Machine-learning estimates, not calculations

When Te interstitial migration in wurtzite gallium nitride (net charge 0) is calculated with ML-r²SCAN, the migration barrier is 1.24 eV.

When Fe migration by the interstitial mechanism in Si3N4 in P63/m (β-phase, charge +2) is calculated with estimated r²SCAN, the migration barrier is 0.26 eV.

When vacancy-mediated Lu diffusion on the In sublattice in bixbyite indium oxide (triply negative) is calculated with estimated r²SCAN, the migration barrier is 2.52 eV.

We ran surrogate r²SCAN on Sc interstitial migration in β-gallium oxide (triply positive) and found that its migration barrier is 0.82 eV.